Calculated results with some random noise added

Task: estimate the approximate HSE06 result for Sc substituting for Hf in the first coordination shell of a single H interstitial in baddeleyite-type HfO2.
Answer: binding energy for Sc_Hf(-1) + H_i(-1) → Sc_Hf–H_i(-2) 0.19 eV